monoclinic Bi3RhO6 (C2/m) by ML-r2SCAN meta-GGA => predicted band gap 0.86 eV
monoclinic C3H6BrLiN2 (P21/c) by ML-r2SCAN+rVV10 => predicted band gap 5.05 eV
Nb2SnGe5Te9 (P2/m) by ML-r2SCAN+rVV10 => predicted band gap 0.00 eV
NiRhO6 (R-3) by ML-r2SCAN meta-GGA => predicted band gap 0.00 eV
monoclinic HfTeSe (P21/m) by ML-r2SCAN+rVV10 => predicted band gap 0.03 eV
As2H42C21NO6 (P4/m) by ML-r2SCAN+rVV10 => predicted band gap 2.96 eV
rhombohedral Ca2AgBi2Sb2Pt (R-3m) by ML-r2SCAN meta-GGA => predicted band gap 0.00 eV
CoAu3Sb2 (P21/m) by ML-r2SCAN+rVV10 => predicted band gap 0.00 eV